{"formula": "Mn3Al3Ir5Pt3", "sg": "P-6m2, No. 187", "xc": "ML-DFT-r2SCAN", "modulus of hydrostatic compression [GPa]": 224}
{"formula": "BaErCuS3", "sg": "Cmcm", "xc": "ML-r²SCAN and r²SCAN+rVV10", "below-gap reflectance": 0.180}
{"formula": "Ca3Y2Ti5Si5Ir10", "sg": "R3, No. 146", "xc": "ML-DFT-r2SCAN", "CIELAB lightness L*": 75.0}
{"formula": "NaNpN2", "sg": "P-3m1", "xc": "ML-DFT-HSE06", "refractive index": 2.53}
{"formula": "NaGaMo2W2Se16S2", "sg": "P21/c, No. 14", "xc": "ML-DFT-r2SCAN", "m_h* (DOS) [m0]": 3.44}
{"formula": "Al4Ta2Ge3C3", "sg": "C2/c", "xc": "ML-DFT-r2SCAN", "density of states at the Fermi energy including spin-orbit interaction [per eV per atom]": 0.266}
{"formula": "Ti2Si", "sg": "P63/mmc, No. 194", "xc": "ML-DFT-r2SCAN", "resistivity–mean free path product (ρλ) [×10⁻¹⁶ Ω m²]": 113}
{"formula": "Pt3Ti7", "sg": "Im-3m, No. 229", "case": "neutral Pt vacancy", "xc": "ML-DFT-r2SCAN", "net moment change per monovacancy (ΔM_vac) [Bohr magnetons]": 0.014}
{"formula": "NaCeTa2B10Pd", "sg": "P3m1", "xc": "ML-DFT-r2SCAN", "stiffness coefficient c12 [GPa]": 83}
{"formula": "Ra2VO4", "sg": "P-3m1, No. 164", "xc": "ML-DFT-r2SCAN", "largest frequency gap in the phonon band structure [1/cm]": 286}
{"formula": "Ba2InTiO6", "sg": "C2/m, No. 12", "xc": "ML-DFT-r2SCAN", "net magnetization [Bohr magnetons per atom]": 0.098}
{"formula": "TiGe4O10", "sg": "P-1", "xc": "ML-r²SCANh", "crystal density [g/cm³]": 5.80}